Surrogate-model predictions

formula, method, remark, work of separation W_sep [J m⁻²]
P63/mmc TiSe(10-10) on Fm-3m LaMg3(110), ML-estimated r2SCAN+rVV10, -, 1.4
P21/m MoTe2(001) on I4/m Ti5Te4(100), ML-estimated r2SCAN+rVV10, -, 0.2
Rh(110) on a Si3Ge(110) [diamond structure (100)] substrate, ML-estimated r2SCAN+rVV10, this method failed a lab check: work of separation, 5.1
ScGe(010) on a RbSmS2(11-20) substrate, ML-estimated r2SCAN+rVV10, this method failed a lab check: work of separation, 1
Si2N2O(010) on a hexagonal BN(0001) substrate, ML-estimated r2SCAN+rVV10, -, 0.4
Ce(001)/TiAl-terminated Ti3AlN(001), ML-estimated r2SCAN+rVV10, "this method has passed no lab check, and failed one on pairs that react", 2.4
Rh(110) on a PtF4(100) substrate, ML-estimated r2SCAN+rVV10, this method failed a lab check: work of separation, 1.8
CaGa4O7(100) on a Te2O5(001) substrate, ML-estimated r2SCAN+rVV10, -, 1.1
Al3Sc(111)/Ti2N(101), ML-estimated r2SCAN+rVV10, "this method has passed no lab check, and failed one on pairs that react", 3
Al3Sc(111) on Nb2C(01−11) (anti-CdI2 structure), ML-estimated r2SCAN+rVV10, "this method has passed no lab check, and failed one on pairs that react", 3.1
Y2C(0001) on a Tc(10-10) substrate, ML-estimated r2SCAN+rVV10, -, 3.4
P63/mmc Tc(10-10) on P63/mmc Ta4AlC3(0001), ML-estimated r2SCAN+rVV10, -, 5.4
NbAs(001) on a TaN(10-10) (P-62m) substrate, ML-estimated r2SCAN+rVV10, -, 4.2
CuPd(110)/V-terminated SrVO3(001), ML-estimated r2SCAN+rVV10, "this method has passed no lab check, and failed one on pairs that react", 1.5
LuMg(100) on a PrHg(110) substrate, ML-estimated r2SCAN+rVV10, -, 2
PtIn2(110) on a ZnTe(100) substrate, ML-estimated r2SCAN+rVV10, this method failed a lab check: work of separation, 0.9
YNi2(100) on a CaS(100) substrate, ML-estimated r2SCAN+rVV10, this method failed a lab check: work of separation, 1.1
Sn(110) on a ZnSb(010) substrate, ML-estimated r2SCAN+rVV10, this method failed a lab check: work of separation, 0.8
Mo3B2(100) on a BaCu4S3(021) substrate, ML-estimated r2SCAN+rVV10, this method failed a lab check: work of separation, 2.4
Pm-3m ErMg(110) on Imma Ca3GeO(121), ML-estimated r2SCAN+rVV10, this method failed a lab check: work of separation, 1.2
RuO2(101) on a Bi2Te3(0001) substrate, ML-estimated r2SCAN+rVV10, this method failed a lab check: work of separation, 0.4
Cu(111)/Al2SiO5(001), ML-estimated r2SCAN+rVV10, this method failed a lab check: a work of adhesion's change between two substrates, 0.8
CoPt(001) on an AlAs(100) substrate, ML-estimated r2SCAN+rVV10, this method failed a lab check: work of separation, 3.1
P63/mmc RhTe(10-11) on Pmmn Cu3Al(100), ML-estimated r2SCAN+rVV10, -, 2.1
V(110)/CdF2(110), ML-estimated r2SCAN+rVV10, this method failed a lab check: a work of adhesion's change between two substrates, 2.8
SrMg(110) on a Nb3Si2(110) substrate, ML-estimated r2SCAN+rVV10, -, 2.4
Pt2Si(100) on an AlB2(0001) substrate, ML-estimated r2SCAN+rVV10, -, 3.5
ZrB12(110) on a W2C(010) substrate, ML-estimated r2SCAN+rVV10, -, 4.7
Pb(100) on a NbAu2(10-10) substrate, ML-estimated r2SCAN+rVV10, -, 2.4
perovskite CaSnO3(100) on a RbIO3(11-20) substrate, ML-estimated r2SCAN+rVV10, -, 0.9
P63/mmc Mg(10-10) on P4/mmm CuAu(001), ML-estimated r2SCAN+rVV10, -, 2.7
HfB2(10-11) on a SrCuAs(10-10) substrate, ML-estimated r2SCAN+rVV10, this method failed a lab check: work of separation, 1.6